C5H6FNO5 in P-1
functional: ML-r2SCAN+rVV10
mean electron effective mass: 6.8 m_e

Zn8I2O15 in P-31m, #162
functional: ML-r2SCANh
static dielectric constant: 14.6

Ni2CaSi3 in C2/m, #12, (10-1) slab
functional: ML-r2SCAN meta-GGA
work function: 3.90 eV

ZnP4 in P41212, #92, substitutional carbon on the phosphorus site, at the allowed chemical potentials that minimize its formation energy
functional: ML-r2SCAN with HSE06 band edges
remark: further charges may be stable
formation energy with Fermi level in mid gap: 1.70 eV

HgCd2VCl8 in C2/m, #12
functional: ML-r2SCAN+U+rVV10
mean electron effective mass: 0.67 m_e

In4Zr5 in P41212, #92, neutral zirconium vacancy defect, Zr-rich limit
functional: ML-r2SCAN meta-GGA
formation energy: 1.78 eV

LiAsH2 in Pmmn, #59
functional: ML-r2SCAN meta-GGA
mean electron effective mass: 0.38 m_e

K0.5Ag0.5NbO3/LaAl0.5Sc0.5O3 on GdScO3(001)
functional: an ML model of a dielectric-dependent hybrid + SOC
remark: this method failed a lab check
hole barrier from the first layer into the second: 0.46 eV